A fitted model's guesses for materials that may not exist (not calculations)

1. Ba2TeS (P21): ML-HSE predicted band gap including spin-orbit coupling 2.34 eV
2. Sr5Sn2P6 (P1): ML-r2SCAN + spin-orbit coupling spin splitting ΔE_VB 0.02 meV
3. TlCu2YBr8 (#2): ML-r2SCAN+rVV10 shifted to the HSE06 gap absorption threshold for vertical transitions at α = 1 μm⁻¹ 1.88 eV
4. ZrTiAs (I4/mmm): ML-r²SCAN C33 280 GPa
5. Ca5Al4Zn8Au2 (#12): ML-r²SCAN mean imaginary part of the interband dielectric function from 800 to 2500 nm 45.8
6. Sr4MgAg2Sn15Bi6 (#115): ML-r²SCAN interband imaginary permittivity ε″ at 2 eV 23.6
7. Rb2LiLuSb2 (Ibam): ML-r2SCAN+rVV10 shifted to the HSE06 gap absorption threshold for vertical transitions at α = 10 μm⁻¹ 2.52 eV
8. Hf4As3 (R-3m): ML-r²SCAN Fermi-level density of states 0.429 per eV per atom